# Learned estimates of DFT results for known or invented materials

formula  method  remark  hole barrier from the first layer into the second [eV]
In0.0625Al0.5625Ga0.375As–AlAs1−xSbx (x = 0.25) heterointerface, pseudomorphic on InP(110)  ML-HSE06 with spin–orbit coupling  this method failed a lab check  -0.01
In0.1875Ga0.8125As0.6875Sb0.3125–InxAl1−xAs (x = 0.1875) heterointerface, pseudomorphic on InP(001)  ML-HSE06 with spin–orbit coupling  this method failed a lab check  0.66
InxGa1−xAs (x = 0.3125)–GaAs heterointerface, pseudomorphic on Si0.5Ge0.5(001)  ML-HSE06 with spin–orbit coupling  this method failed a lab check  0.14
AlAs1−xPx (x = 0.125)–In0.125Ga0.875As0.625P0.375 heterointerface, pseudomorphic on GaAs(001)  ML-HSE06 with spin–orbit coupling  this method failed a lab check  -0.50
Al0.5Ga0.5As0.125Sb0.875–Al0.5Ga0.5As0.375Sb0.625 heterointerface, pseudomorphic on GaSb(001)  ML-HSE06 with spin–orbit coupling  this method failed a lab check  0.04
Si1−xGex (x = 0.75)–Si1−xSnx (x = 0.125) heterointerface, pseudomorphic on Ge(110)  ML-HSE06 with spin–orbit coupling  this method failed a lab check  0.25
GaAs1−xPx (x = 0.625)–InxGa1−xP (x = 0.6875) heterointerface, pseudomorphic on GaAs(001)  ML-HSE06 with spin–orbit coupling  this method failed a lab check  0.22
AlAs0.8125P0.1875/In0.1875Al0.8125As0.5625P0.4375 on GaAs(001)  ML-HSE06 with spin–orbit coupling  this method failed a lab check  -0.01
InP–In0.125Ga0.875As0.125Sb0.875 heterointerface, pseudomorphic on InP(001)  ML-HSE06 with spin–orbit coupling  this method failed a lab check  -1.22
Al0.875Ga0.125Sb/In0.5625Al0.4375P on InAs(001)  ML-HSE06 with spin–orbit coupling  this method failed a lab check  0.62
ZnSe0.375Te0.625/Al0.3125Ga0.6875As on In0.375Al0.625As(001)  ML-HSE06 with spin–orbit coupling  this method failed a lab check  -0.13
MgSe0.625Te0.375/MgSe on GaSb(001)  ML-HSE06 with spin–orbit coupling  this method failed a lab check  0.72
GaAs1−xPx (x = 0.25)–In0.5625Al0.25Ga0.1875As heterointerface, pseudomorphic on In0.375Al0.625As(001)  ML-HSE06 with spin–orbit coupling  this method failed a lab check  0.16
AlAs–GaP heterointerface, pseudomorphic on In0.125Al0.875Sb(110)  ML-HSE06 with spin–orbit coupling  this method failed a lab check  -0.32
Zn0.8125Mg0.1875Se0.5625Te0.4375–Ge heterointerface, pseudomorphic on Ge(001)  ML-HSE06 with spin–orbit coupling  this method failed a lab check  -0.95
MgSe–GaAs heterointerface, pseudomorphic on InP(001)  ML-HSE06 with spin–orbit coupling  this method failed a lab check  -1.94